Surrogate-model predictions (not calculations).

formula; space group; case; functional; remark; transition level above valence band (+1/0) [eV]
CdCu2SiSeS3; Cm, #8; Nd incorporated on the Cd sublattice (NdCd); ML-r2SCAN with HSE06 band edges; "further charges may be stable; 4f levels left out"; 1.99
barium tritelluride; P-42_1m, #113; I incorporated on the Te sublattice (ITe); ML-HSE06; further charges may be stable; 1.08
TiGaSc2MgN5; P3m1, #156; interstitial Li (Li_{i}); ML-HSE06; further charges may be stable; 1.56
ErKO2; R-3m, #166; Cl incorporated on the O sublattice (ClO); ML-r2SCAN with HSE06 band edges; "further charges may be stable; 4f levels left out"; 5.45
Ca2TeSe; I-42d, #122; Te self-interstitial (Te_{i}); ML-HSE06; further charges may be stable; 0.57
InN; P63mc; Mn on In's site; ML-r²SCAN; further charges may be stable; 0.50
Se8H4F3N; P2_1/c, #14; S incorporated on the F sublattice (SF); ML-HSE06; further charges may be stable; 0.80
CdSiAs2; I-42d; As on Si's site; ML-HSE06; further charges may be stable; 1.09
trimagnesium dinitride; Ia-3, #206; interstitial H (H_{i}); ML-HSE06; further charges may be stable; 2.61
SnBr4O7; Pmn2_1, #31; F incorporated on the O sublattice (FO); ML-r2SCAN with HSE06 band edges; further charges may be stable; 1.79
Cu2SrSiSe4; I-42m, #121; Cu-on-Si antisite (CuSi); ML-DD-RSH-CAM; further charges may be stable; 0.04
aluminium nitride; P6_3mc, #186; Si incorporated on the Al sublattice (SiAl); ML-r2SCAN with HSE06 band edges; further charges may be stable; 5.37